GaNbO4 (C2/m), O migration by the vacancy mechanism, charge: -2, path: the easiest | ML-HSE06 on a learned potential's paths | migration energy: 0.75 eV
SrZn4Ge3O11 (P-43n), Sr migration by the vacancy mechanism, charge: 2, path: the easiest | ML-r2SCAN on a learned potential's paths | migration energy: 2.80 eV
ordered Mg0.5Zn0.5Ga2SiAs4 (Amm2), Mg vacancy diffusion, ion charge: 2, path: the easiest | ML-HSE06 on a learned potential's paths | migration energy: 1.46 eV
Li3In(BO3)2 (P21/c), In migration by the vacancy mechanism, charge: 2, path: the easiest | ML-r2SCAN on a learned potential's paths | migration energy: 1.93 eV
HgMgTe2 (P-4m2), Mg migration by the interstitial mechanism, charge: 2, path: the easiest | ML-r2SCAN+rVV10 on a learned potential's paths | migration energy: 0.61 eV
GaV3O9 (P6_3/m), O vacancy diffusion, ion charge: -2, path: the easiest | ML-HSE06 on a learned potential's paths | migration energy: 0.87 eV
K2CuP (Cmcm), Cu vacancy diffusion, ion charge: 1, path: the easiest | ML-HSE06 on a learned potential's paths | migration energy: 1.26 eV
Rb4LiCuAl2P4 (Pmm2), Cu vacancy diffusion, ion charge: 2, path: the easiest | ML-r2SCAN+rVV10 on a learned potential's paths | migration energy: 1.08 eV
Zr6PdSe2 (P-6m2), Se vacancy diffusion, path: the easiest | ML-r2SCAN on a learned potential's paths | migration energy: 1.74 eV
TiZr7O16 (Immm), O migration by the vacancy mechanism, charge: -2, path: the easiest | ML-HSE06 on a learned potential's paths | migration energy: 0.78 eV
C5H2BrI2N (Pnma), H vacancy diffusion, ion charge: 3, path: the easiest | ML-r2SCAN on a learned potential's paths | migration energy: 0.71 eV
yttrium(III) telluride (Fddd), Y vacancy diffusion, ion charge: 3, path: the easiest | ML-HSE06 on a learned potential's paths | migration energy: 1.26 eV
Al6CrO12 (R-3), O vacancy diffusion, ion charge: -2, path: the easiest | ML-r2SCAN on a learned potential's paths | migration energy: 1.03 eV
Cu3NiSiS5 (P1), S diffusing interstitially, path: the easiest | ML-r2SCAN on a learned potential's paths | migration energy: 0.51 eV
scheelite yttrium phosphate, Y vacancy diffusion, ion charge: 3, path: the easiest | ML-r2SCAN on a learned potential's paths | migration energy: 3.58 eV
Ca5Sn2As6 (Pbam), Ca diffusing interstitially, ion charge: 2, path: the easiest | ML-HSE06 on a learned potential's paths | migration energy: 0.72 eV
AgW7Se16 (Cm), Se vacancy diffusion, path: the easiest | ML-r2SCAN+rVV10 on a learned potential's paths | migration energy: 1.39 eV
SnNb2O6 (C2/c), O migration by the vacancy mechanism, charge: -2, path: the easiest | ML-HSE06 on a learned potential's paths | migration energy: 0.85 eV
LaAuO3 (Pbcm), La vacancy diffusion, ion charge: 3, path: the easiest | ML-HSE06 on a learned potential's paths | migration energy: 2.33 eV
CuIrGa2 (P2_1/c), Cu diffusing interstitially, path: the easiest | ML-r2SCAN on a learned potential's paths | migration energy: 0.41 eV
BaSnSb2S6 (P-1), Sn diffusing interstitially, ion charge: 1, path: the easiest | ML-HSE06 on a learned potential's paths | migration energy: 0.60 eV
Mo2N (I41/amd), N migration by the vacancy mechanism, path: the easiest | ML-r2SCAN on a learned potential's paths | migration energy: 1.88 eV
ordered Al0.5Ga0.5Sb0.5As0.5 (P-4m2), Ga diffusing interstitially, ion charge: 3, path: the easiest | ML-HSE06 on a learned potential's paths | migration energy: 0.63 eV
La3GaGe2 (Pnma), La diffusing interstitially, path: the easiest | ML-r2SCAN on a learned potential's paths | migration energy: 0.70 eV